Td-MoTe2–MoSe2 monolayer interface by ML-r2SCAN+rVV10 with HSE06 band edges (remark: this method failed a lab check) → electron barrier height 0.94 eV
monolayer WSSe (S side down) on Au(110) by ML-r2SCAN+rVV10 with HSE06 band edges (remark: this method failed a lab check) → electron barrier height 0.48 eV